Machine-learning estimates for materials that may not exist (not simulated directly):

Formula	Symmetry	System	Method	Remark	Result
Lu6 O12 W1	No. 148	H_i center	ML-DFT-HSE06	further charges may be stable	(0/-) thermodynamic transition level above the valence band edge 3.9 eV
In0.0625Al0.9375As/In0.375Ga0.625P heterostructure, coherently strained to (001)-oriented GaSb	-	-	ML-HSE06+SOC	this method failed a lab check	conduction band offset (In0.375Ga0.625P relative to In0.0625Al0.9375As) -0.3 eV